Values estimated by a neural network (not calculations).

Task: estimate the ML-r2SCAN with HSE06 band edges result for substitutional La on the In site (LaIn) in InTaO4 in #13 (remark: further charges may be stable).
Answer: (0/-1) level relative to the valence band maximum 5.19 eV

Task: estimate the ML-r²SCAN result for the (11-20) surface of VCr2MgAl in R3m.
Answer: E_vac − E_F 4.23 eV

Q: What does ML-r2SCAN+rVV10 with HSE06 band edges give for the CuAu(101)/C(110) (diamond structure) interface?
A: The electron Schottky barrier is 4.04 eV.

Task: estimate the ML-r2SCAN+U result for SrFe2F8 in #5.
Answer: effective mass of holes 12.9 m_0

Q: What does ML-r2SCAN+rVV10 with HSE06 band edges give for substitutional Pt on the Zn site (PtZn) in ordered Cd0.5Zn0.5Te in #122 (remark: further charges may be stable)?
A: The (0/-1) level relative to the valence band maximum is 0.99 eV.

Task: estimate the ML-r2SCAN with HSE06 band edges result for Zn on Ge's site in Na2ZnGeS4 in I-4 (in the growth that favours it most) (remark: further charges may be stable).
Answer: midgap formation energy 1.29 eV

Q: What does ML-r2SCAN+D3 give for a-Ge–Se (26 at.% Ge and 74 at.% Se) (remark: a learned potential made the glass)?
A: The predicted band gap (tail states excluded) is 1.78 eV.

Q: What does ML-r2SCAN+rVV10 with HSE06 band edges give for hexagonal NbB2(10-11) on cubic CdF2(110) (remark: this method failed a lab check)?
A: The electron Schottky barrier is 0.39 eV.